Estimated by a model fitted to DFT

Compound  Symmetry  Case  Theory  Result
hafnon (HfSiO4)  -  nearest-neighbour pair of a single Ga atom replacing Si and an extra H atom between lattice sites  ML-predicted HSE06  complex binding energy with E_F at mid-gap 0.85 eV
3C-SiC  -  nearest-neighbour configuration of P substituting for C and Be on the Si sublattice  estimated HSE06  neutral-state association energy 3.18 eV
wurtzite AlN  -  I-on-N substitution adjacent to the Zr-on-Al substitution  ML-estimated HSE06  defect-pair binding energy for I_N(0) + Zr_Al(0) → I_N–Zr_Al(0) 1.22 eV
zinc-blende GaAs  -  V_As vacancy beside hafnium in place of one gallium atom  surrogate HSE06  binding energy (positive if they attract) (between neutral defects) 1.59 eV
zinc-blende CdTe  F-43m  complex of iodine replacing a tellurium atom and a carbon interstitial  ML-HSE06  binding energy of the complex formed via I_Te(+1) + C_i(0) → I_Te–C_i(+1) 0.32 eV
cuprite Cu2O  -  Sn_Cu-Zn_Cu pair  ML-HSE06  binding energy (positive if they attract) (between neutral defects) 0.57 eV
HfZrO4  Pc  single Ti atom replacing Hf and substitutional Ta on the Hf site side by side, an ordered alloy  ML-predicted HSE06  complex binding energy, Ta_Hf(0) + Ti_Hf(-1) → Ta_Hf–Ti_Hf(-1) 0.14 eV
hexagonal La2O3  P-3m1  nearest-neighbor pair of niobium on the lanthanum site and chlorine replacing an oxygen atom  ML-HSE06  binding energy of the -2 complex 1.09 eV
germanium  -  As on Ge's site next to Zn on Ge's site  estimated HSE06  energy gain upon As_Ge(+1) + Zn_Ge(-2) → As_Ge–Zn_Ge(-1) 0.87 eV
rutile GeO2  -  Be at a Ge site next to Mg at a Ge site  ML-predicted HSE06  charge-neutral pair binding energy 1.41 eV
α-Al2O3  -  interstitial H next to interstitial Na  ML-predicted HSE06  binding energy in the neutral charge state 4.06 eV
β-Ga2O3  -  Mg on Ga's site next to interstitial Cu  ML-estimated HSE06  binding energy for all-neutral constituents 4.06 eV
monoclinic HfO2  -  tin atom occupying a hafnium site paired with an extra, interstitial hydrogen atom  ML-HSE06  binding energy (positive if they attract) (Sn_Hf(-2) + H_i(-1) → Sn_Hf–H_i(-3)) -0.14 eV
zinc-blende InP  F-43m  Ga_P substitutional defect next to Se occupying one P site  estimated HSE06  binding energy (Fermi level at mid-gap) 0.25 eV
rock-salt MgO  -  nearest-neighbor pair of scandium on the magnesium site and gallium replacing a magnesium atom  estimated HSE06  binding energy of the neutral pair 1.5 eV
wurtzite GaN  -  Ge_Ga-Ga_i complex  ML-estimated HSE06  stabilization energy of the pair in Ge_Ga(+1) + Ga_i(+1) → Ge_Ga–Ga_i(+2) -0.23 eV
quartz (SiO2)  P3221  B_Si-P_O pair  ML-predicted HSE06  binding energy (attraction positive) for B_Si(-1) + P_O(-1) → B_Si–P_O(-2) -0.76 eV
litharge-type SnO  -  Mn interstitial in the first coordination shell of the Ba-on-Sn substitution  ML-predicted HSE06  binding energy (positive if they attract) (between neutral defects) 0.12 eV
bulk hexagonal BN  -  C on B's site next to interstitial Mn  estimated HSE06  binding energy (positive if they attract) (C_B(0) + Mn_i(0) → C_B–Mn_i(0)) 1.79 eV
β-Si3N4  -  Ti occupying one Si site adjacent to Te occupying one N site  surrogate HSE06  charge-conserving binding energy for Te_N(+2) + Ti_Si(0) → Te_N–Ti_Si(+2) 0.9 eV
monoclinic ZrO2  -  In_Zr-Si_Zr complex  ML-HSE06  binding energy (positive if they attract) (In_Zr(0) + Si_Zr(+1) → In_Zr–Si_Zr(+1)) 0.59 eV
rutile SnO2  -  C substituting for Sn immediately neighbouring interstitial K  estimated HSE06  binding energy, neutral complex from neutral partners 0.81 eV
rutile TiO2  -  complex of manganese replacing a titanium atom and a chlorine interstitial  ML-HSE06  defect-pair binding energy for Mn_Ti(+1) + Cl_i(+1) → Mn_Ti–Cl_i(+2) 0.19 eV
CuAu-I ordered InGaAs2  P-4m2  1NN complex of Co at an interstitial site with an interstitial Na atom, an ordered alloy  estimated HSE06  binding energy in the neutral charge state -0.18 eV